Approximate values: calculated results with some random noise added.

Note on B on Al's site next to Y on Al's site in wurtzite AlN (P63mc): binding energy (positive if they attract) (between neutral defects) with approximate HSE06 is about 0.5 eV.
The approximate HSE06 number for the binding energy (positive if they attract) (between neutral defects) of Sc on Al's site next to Sc on Al's site in wurtzite AlN (P63mc) is -0.41 eV.
If you need the binding energy (positive if they attract) (between neutral defects) for Ga on Sn's site next to interstitial H in rutile SnO2 (P42/mnm), approximate HSE06 gives about 3.0 eV.
Result for the hydrogen-calcium pair (H$_{\mathrm{i}}$–Ca$_{\mathrm{Ga}}$) in monoclinic Ga$_{2}$O$_{3}$, approximate HSE06 level, binding energy (positive if they attract) (between neutral defects): about 4.33 eV.
With approximate HSE06, the binding energy (positive if they attract) (between neutral defects) for the tungsten-oxygen pair (WMo–OS) in molybdenite (MoS$_{2}$) (P6$_{3}$/mmc) is about -0.02 eV.
Density functional theory with approximate HSE06 puts the binding energy (positive if they attract) (between neutral defects) for Ga on Al's site next to interstitial Cu in α-Al2O3 (R-3c) at 1.2 eV.
Within approximate HSE06, the binding energy (positive if they attract) (between neutral defects) for Zr on Si's site next to interstitial H in α-quartz SiO2 (P3221) comes to 0.2 eV.
Modelling the zinc-tin pair (ZnGa–SnGa) in ZnGaInO$_{4}$ (P2/m, an ordered alloy) with approximate HSE06, one finds that the binding energy (positive if they attract) (between neutral defects) is about 3.62 eV.
Q: What is the approximate HSE06 binding energy (positive if they attract) (between neutral defects) for the silicon-beryllium pair (SiAl–BeAl) in zinc-blende AlAs? A: about 2.60 eV.
With the approximate HSE06 functional, the binding energy (positive if they attract) (between neutral defects) for the scandium-cadmium pair (ScGa–CdGa) in wurtzite GaN works out to about 0.41 eV.
Question: For the niobium-magnesium pair (NbTi–MgTi) in rutile TiO$_{2}$ (P4$_{2}$/mnm) (remark: sensitive to the host's soft mode), what is the binding energy (positive if they attract) (between neutral defects) in approximate HSE06? Answer: about 2.62 eV.
For a system consisting of the titanium-tin pair (TiGa–SnGa) in monoclinic Ga$_{2}$O$_{3}$, the approximate HSE06 binding energy (positive if they attract) (between neutral defects) is -0.31 eV.
In this work, the binding energy (positive if they attract) (between neutral defects) for S on O's site next to interstitial H in β-Ga2O3 (C2/m) at the approximate HSE06 level is -0.06 eV.
Approximate HSE06 binding energy (positive if they attract) (between neutral defects) for the zinc-fluorine pair (ZnSn–FO) in rutile SnO$_{2}$: 2.95 eV.
Question: For the oxygen-hafnium pair (O$_{\mathrm{i}}$–Hf$_{\mathrm{Al}}$) in α-Al$_{2}$O$_{3}$, what is the binding energy (positive if they attract) (between neutral defects) in approximate HSE06? Answer: about 3.95 eV.
In this work, the binding energy (positive if they attract) (between neutral defects) for the oxygen-antimony pair (O$_{\mathrm{i}}$–Sb$_{\mathrm{Si}}$) in zinc-blende Si$_{0.5}$Ge$_{0.5}$ (an ordered alloy) at the approximate HSE06 level is about -0.01 eV.
